tetragonal Sc₂HfIr₂Au₂ (I4/mmm) / ML-r²SCAN / bulk modulus 162 GPa